## NaLiBaMgP2 (Pmc21), S on P's site, in the growth that favours it most
ML-r²SCAN with HSE06 band edges results
remark: further charges may be stable
formation energy with Fermi level in mid gap: 0.3 eV

## Nb3LaO9 (C2/m), La vacancy (V_La), at the allowed chemical potentials that minimize its formation energy
ML-r²SCAN with HSE06 band edges results
remark: further charges may be stable
formation energy with Fermi level in mid gap: 2.9 eV

## SrInAlF6 (P312), Sr vacancy, in the growth that favours it most
ML-r²SCAN+rVV10 with HSE06 band edges results
remark: further charges may be stable
formation energy with Fermi level in mid gap: -0.1 eV

## Ag2GeSe2S (Cmc21), Se antisite on the Ge site (Se_Ge), at the allowed chemical potentials that minimize its formation energy
ML-r²SCAN+rVV10 with HSE06 band edges results
remark: further charges may be stable
formation energy with Fermi level in mid gap: 1.1 eV

## TaAlSrBaO6 (F-43m), Mg at an interstitial site (Mg_i)
an ML model of the study of a defect (r²SCAN, against HSE06's band edges) results
remark: further charges may be stable
defect's formation energy in mid-gap, under the growth that favours it: 2.7 eV

## ordered ZnTe0.25Se0.25S0.5 (I-42m), O replacing Te (O_Te), at the allowed chemical potentials that minimize its formation energy
ML-r²SCAN+rVV10 with HSE06 band edges results
remark: further charges may be stable
formation energy with Fermi level in mid gap: 1.0 eV

## Y3BiO6 (R-3), La on Y's site
an ML model of the study of a defect (r²SCAN, against HSE06's band edges) results
remark: further charges may be stable
defect's formation energy in mid-gap, under the growth that favours it: 0.2 eV

## tungsten diselenide (P63/mmc), As replacing Se (As_Se)
an ML model of the study of a defect (r²SCAN+rVV10, against HSE06's band edges) results
remark: further charges may be stable
defect's formation energy in mid-gap, under the growth that favours it: 0.3 eV

## HgSr2Se3 (Cc), H at an interstitial site (H_i)
an ML model of the study of a defect (r²SCAN+rVV10, against HSE06's band edges) results
remark: further charges may be stable
defect's formation energy in mid-gap, under the growth that favours it: 1.1 eV

## diindium triselenide (R-3c), Mg replacing In (Mg_In), at the allowed chemical potentials that minimize its formation energy
ML-r²SCAN with HSE06 band edges results
remark: further charges may be stable
formation energy with Fermi level in mid gap: 0.8 eV

## alumotantite (aluminium tantalate), Cr at an interstitial site (Cr_i)
an ML model of the study of a defect (r²SCAN, against HSE06's band edges) results
remark: further charges may be stable
defect's formation energy in mid-gap, under the growth that favours it: -0.1 eV

## Bi2Mo3O12 (P21/c), Pb on Bi's site
an ML model of the study of a defect (r²SCAN, against HSE06's band edges) results
remark: further charges may be stable
defect's formation energy in mid-gap, under the growth that favours it: 0.6 eV

## Sb12Se10S3O5 (P21/m), S antisite on the Se site (S_Se), at the allowed chemical potentials that minimize its formation energy
ML-r²SCAN with HSE06 band edges results
remark: further charges may be stable
formation energy with Fermi level in mid gap: 0.0 eV

## CdSbAsP (I212121), As antisite on the Sb site (As_Sb), at the allowed chemical potentials that minimize its formation energy
ML-r²SCAN with HSE06 band edges results
remark: further charges may be stable
formation energy with Fermi level in mid gap: 0.0 eV

## ordered Ga0.875Al0.125As (F-43m), As antisite on the Al site (As_Al), at the allowed chemical potentials that minimize its formation energy
ML-r²SCAN with HSE06 band edges results
remark: further charges may be stable
formation energy with Fermi level in mid gap: 1.5 eV

## GaNdSrO4 (I4mm), Ca replacing Nd (Ca_Nd), at the allowed chemical potentials that minimize its formation energy
ML-r²SCAN with HSE06 band edges results
remark: further charges may be stable
formation energy with Fermi level in mid gap: -0.2 eV

## ThKAsSe (R3m), Cl at an interstitial site (Cl_i)
an ML model of the study of a defect (r²SCAN+rVV10, against HSE06's band edges) results
remark: further charges may be stable
defect's formation energy in mid-gap, under the growth that favours it: 2.0 eV

## Pd2TlSe3 (P-3m1), Se antisite on the Pd site (Se_Pd), at the allowed chemical potentials that minimize its formation energy
ML-r²SCAN+rVV10 with HSE06 band edges results
remark: further charges may be stable
formation energy with Fermi level in mid gap: 0.9 eV

## Sc4SrSi5O17 (P21/m), Sc vacancy (V_Sc), at the allowed chemical potentials that minimize its formation energy
ML-r²SCAN with HSE06 band edges results
remark: further charges may be stable
formation energy with Fermi level in mid gap: 2.0 eV

## MgCdGe2As4 (I-4), Ge vacancy, in the growth that favours it most
ML-r²SCAN+rVV10 with HSE06 band edges results
remark: further charges may be stable
formation energy with Fermi level in mid gap: 1.7 eV

## Cs3As2F9 (P-3m1), As self-interstitial (As_i), at the allowed chemical potentials that minimize its formation energy
ML-r²SCAN with HSE06 band edges results
remark: further charges may be stable
formation energy with Fermi level in mid gap: 3.3 eV

## AgNpNaS3 (Cmce), Np self-interstitial (Np_i), at the allowed chemical potentials that minimize its formation energy
ML-r²SCAN+rVV10 with HSE06 band edges results
remark: further charges may be stable
formation energy with Fermi level in mid gap: 2.8 eV

## AlInO3 (R3c), O self-interstitial (O_i)
an ML model of the study of a defect (r²SCAN, against HSE06's band edges) results
remark: further charges may be stable
defect's formation energy in mid-gap, under the growth that favours it: 3.7 eV

## calcium phosphide (C2/m), C replacing P (C_P)
an ML model of the study of a defect (r²SCAN+rVV10, against HSE06's band edges) results
remark: further charges may be stable
defect's formation energy in mid-gap, under the growth that favours it: 2.3 eV